Surrogate-model predictions

cubic Y2O3 (Ia-3), Al-B pair (Al(Y)–B(Y)) by surrogate HSE06 hybrid DFT => pairing energy (> 0 is attractive) for (Al(Y)–B(Y))[0] formed from Al(Y)[0] + B(Y)[0] 0.58 eV
ZB InP, C-Hf pair (C(P)–Hf(In)) by ML-estimated HSE06 hybrid DFT => pairing energy (> 0 is attractive) for (C(P)–Hf(In))[0] formed from C(P)[-] + Hf(In)[+] 0.42 eV
beta-Si3N4 (P63/m), Sc on Si's site next to Sn on Si's site by ML-estimated HSE06 hybrid DFT => pairing energy (> 0 is attractive) for Fermi level in the middle of the gap -0.12 eV
HfZrO4 (Pc), Mg-Be pair (Mg(Hf)–Be(i)), atomically ordered alloy by ML-HSE06 hybrid DFT => pairing energy (> 0 is attractive) for (Mg(Hf)–Be(i))[2+] formed from Mg(Hf)[0] + Be(i)[2+] 0.8 eV
ferroelectric orthorhombic HfO2, Lu-Se pair (Lu(Hf)–Se(O)) by surrogate HSE06 hybrid DFT => pairing energy (> 0 is attractive) for (Lu(Hf)–Se(O))[5+] formed from Lu(Hf)[-] + Se(O)[6+] 1.42 eV
wurtzite ZnO (P6_3mc), Y-H pair (Y(Zn)–H(i)) by estimated HSE06 hybrid DFT => pairing energy (> 0 is attractive) for (Y(Zn)–H(i))[0] formed from Y(Zn)[+] + H(i)[+] + 2 e⁻ -0.24 eV
diamond-cubic Ge, N-Pd pair (N(Ge)–Pd(Ge)) by ML-estimated HSE06 hybrid DFT => pairing energy (> 0 is attractive) for Fermi level at the conduction band minimum 0.96 eV
wurtzite AlN, C-Sc pair (C(Al)–Sc(Al)) by surrogate HSE06 hybrid DFT => pairing energy (> 0 is attractive) for (C(Al)–Sc(Al))[3-] formed from C(Al)[3-] + Sc(Al)[0] 0.81 eV